Estimates, from a fitted model

Columns: ML-estimated Debye temperature [K]; ML-estimated Young's modulus [GPa]; ML-estimated average volume per atom [Å³]; ML-estimated modulus of rigidity [GPa]
Bi3Pd = 129 43 27 14.9
hexagonal Ir3MnO2 (No. 191) = 298 200 12.4 77
Ca2CuTe0.7W0.3O6 = 469 160 11.8 63
Ga2Mg3O12Si3 = 696 220 9.7 85
Ag15Fe7O22Sr4 = 258 74 14.3 27.2
La2Mg3Ge6 = 302 100 22 40.0
As12Dy5Sc16Zr3 = 336 130 21 52
NiGe4 (Ccce) = 334 130 16.6 47.5